Learned estimates of DFT results for real and hypothetical materials:

## AuV₃N in No. 221
ML-GGA-PBEsol results
bulk elastic modulus: 239 GPa

## Hg₃Cd₃La₂P₃H₄I₅ in No. 51
ML-r²SCAN+rVV10 results
modulus of rigidity (G): 11.8 GPa

## face-centered cubic Pd, single selenium impurity atom
ML-r2SCAN meta-GGA results
heat of solution ΔH_sol from the pure element: -0.06 eV

## NiBiO₂ in No. 123, neutral V_Bi, bismuth-rich environment
ML-r²SCAN+U results
energy of formation: 0.35 eV

## amorphous Ta43Zr44Si13 oxide
ML-r²SCAN+rVV10 results
remark: a learned potential made the glass
E_form: -3.27 eV atom⁻¹

## Ir₄TaMg₃ in No. 229
ML-r2SCAN meta-GGA results
formation enthalpy: -0.62 eV atom⁻¹

## In₀.₄₃₇₅Al₀.₃₇₅Ga₀.₁₈₇₅P/In₀.₁₂₅Ga₀.₈₇₅As₀.₇₅Sb₀.₂₅ heterostructure, coherently strained to (001)-oriented GaAs
ML-HSE06+SOC results
remark: this method failed a lab check
band offset CBM(In₀.₁₂₅Ga₀.₈₇₅As₀.₇₅Sb₀.₂₅) − CBM(In₀.₄₃₇₅Al₀.₃₇₅Ga₀.₁₈₇₅P): -0.24 eV

## Cr₃Hg₂O₈ in No. 2
ML-r²SCAN+U results
hole mass: 2.76 mₑ

## PbWO₄(101) covered by CuPd(110)
ML-r²SCAN+rVV10 with HSE06 band edges results
n-type barrier height: 2.25 eV

## amorphous Sm₂Sn₂O₇/Ge interface
ML-r²SCAN with hybrid band edges results
remark: a learned potential made the glass; this method failed a lab check; 4f levels left out
electron tunneling barrier: 0.80 eV

## ReB₂(10−10) covered by Pd(111)
ML-r²SCAN+rVV10 results
remark: this method failed a lab check
work of separation: 4.72 J m-2

## InAgO2 in Pbca, (011) surface
ML-r2SCAN meta-GGA results
E_vac − E_VBM: 5.55 eV

## interface between Cr₃Ta and amorphous Al₂O₃
ML-r2SCAN meta-GGA results
remark: a learned potential made the glass; this method failed a lab check
effective work function (EWF): 3.98 eV

## Ca₂Si₅N₈ in No. 31
ML-r²SCAN+rVV10 results
bulk elastic modulus: 166 GPa

## YP₅ in No. 11, V_Y migration, ion charge: 3, path: the easiest
ML-HSE06 on a learned potential's paths results
diffusion energy barrier: 1.71 eV

## GdTeI in No. 62, (101) slab
ML-r²SCAN+D4 results
E_vac − E_VBM: 5.74 eV